Estimated by a model fitted to DFT

We ran ML-predicted r²SCAN+rVV10 on the zinc(0001) (P63/mmc)/Y4C5(110) (Pbam) interface and found that its work of separation W_sep is 1.62 J/m².
We ran ML-predicted r²SCAN+rVV10 on the dimolybdenum carbide (111) (Pbcn)/Ta3B2(111) (P4/mbm) interface and found that its work of separation W_sep is 5.09 J/m².
When the magnesium titanate (01-12) (R-3)/hafnium oxide (110) (Pca21) interface is calculated with ML-predicted r²SCAN+rVV10, the work of separation W_sep is 2.21 J/m².
When the Mo3Ge(100) (Pm-3n)/silver(III) oxide (010) (Fdd2) interface is calculated with ML-predicted r²SCAN+rVV10 (remark: this method failed a lab check: work of separation), the work of separation W_sep is 7.55 J/m².